Within ML-DFT-r2SCAN, tetragonal Ge7Hf24O64Zr in P-42m is found to have an E_f of -3.4 eV/atom.
monoclinic C7H2NBr2Cl in P21/m was studied in ML-r²SCAN and r²SCAN+rVV10, where its electronic contribution to the dielectric constant equals 3.4.
orthorhombic Au10In3Sc3Si3Sr12 in Pnma was studied in ML-DFT-r2SCAN, where its estimated electronic band gap equals 0.0 eV.
Within ML-r²SCAN+rVV10, As2S3 in bilayer form (remark: this method failed a lab check) is found to have a work of separation W_sep of 0.26 J/m².
Within ML-r²SCAN+rVV10, a-(Ga2O3)0.59(Ta2O5)0.27(Al2O3)0.14 (remark: a learned potential made the glass) is found to have a Young's modulus of 103 GPa.
amorphous La54In46 oxide was studied in ML-DFT-r2SCAN (remark: a learned potential made the glass), where its DC dielectric constant equals 21.
Within ML-DFT-r2SCAN, Be on α-Ga2O3(11-20) is found to have a γ_int of -4.7 J/m².
Within ML-r²SCAN+rVV10 with HSE06 band edges, single-layer palladium diselenide contacted by PdBi2 (remark: this method failed a lab check) is found to have an electron Schottky barrier of 0.6 eV.
Within ML-DFT-r2SCAN, a-(WO3)0.37(GeO2)0.31(SnO2)0.2(MgO)0.12 (remark: a learned potential made the glass) is found to have a DC dielectric constant of 9.
Within ML-HSE06+SOC, the junction between In0.3125Ga0.6875As0.75Sb0.25 and Al0.625Ga0.375As0.5Sb0.5, coherently strained to (001)-oriented InP (remark: this method failed a lab check) is found to have a valence band offset Ev(In0.3125Ga0.6875As0.75Sb0.25) − Ev(Al0.625Ga0.375As0.5Sb0.5) of 0.2 eV.
the lithium phosphate (100)/silicon carbide (100) (F-43m) interface was studied in ML-r²SCAN+rVV10 with HSE06 band edges, where its valence band offset Ev(Li3PO4) − Ev(SiC) equals -3.8 eV.
Within ML-r²SCAN+rVV10 with HSE06 band edges, the platinum manganese (110)/CaSnF6 (01-12) interface (remark: this method failed a lab check) is found to have an electron Schottky barrier of 1.5 eV.